Q: What does ML-r²SCAN+rVV10 give for Ca2ZnBiAs (No. 59)?
A: The formation energy is -0.94 eV/atom.

Task: estimate the ML-r²SCAN result for CaGe3O4 (No. 190).
Answer: formation energy -1.76 eV/atom

Q: What does ML-PBE0 give for Cs2V2CdPoTeO12 (Fm-3m)?
A: The formation energy is -1.72 eV/atom.

Task: estimate the ML-HSE result for LiTl2AgSe4 (No. 82).
Answer: formation energy -0.50 eV/atom

Q: What does ML-r²SCAN give for Sc4Ti3O12 (No. 1)?
A: The formation energy is -3.60 eV/atom.

Q: What does ML-r²SCAN give for Ba2Zn4Ga3Al (No. 115)?
A: The formation energy is -0.35 eV/atom.

Task: estimate the ML-r²SCAN result for VGe2Mo2PtW3 (Fddd).
Answer: formation energy -0.12 eV/atom

Task: estimate the ML-HSE result for InAl4N5 (No. 119).
Answer: formation energy -1.12 eV/atom

Task: estimate the ML-r²SCAN+rVV10 result for Ba3Al2Bi4 (C2/c).
Answer: formation energy -0.78 eV/atom

Q: What does ML-r²SCAN give for Hg3TeSe2 (No. 5)?
A: The formation energy is -0.23 eV/atom.

Task: estimate the ML-r²SCAN result for CaNi9Mg2 (No. 127).
Answer: formation energy -0.10 eV/atom

Task: estimate the ML-r²SCAN+rVV10 result for Ba3La6Nd18Te29 (No. 148).
Answer: formation energy -1.77 eV/atom